Estimated by a model fitted to DFT

ML-predicted r²SCAN+rVV10 predicts that Pt3Sn(111) on B-ended TaB2(0001) (aluminium diboride structure) (remark: this method has passed no lab check, and failed one on pairs that react) has an interface separation energy of 2.67 J/m2.
ML-predicted r²SCAN+rVV10 predicts that a Mo2GaC(10-12)/CsAgO(110) junction (remark: this method failed a lab check: work of separation) has a work of separation per unit area of 1.11 J/m2.
ML-predicted r²SCAN+rVV10 gives the SrVO3(110)/zinc(0001) interface (remark: this method has passed no lab check, and failed one on pairs that react) an interface separation energy of 0.69 J/m2.
ML-predicted r²SCAN+rVV10 predicts that a SrNbO3(100)/bismuth(01-12) junction has a work of separation per unit area of 1.31 J/m2.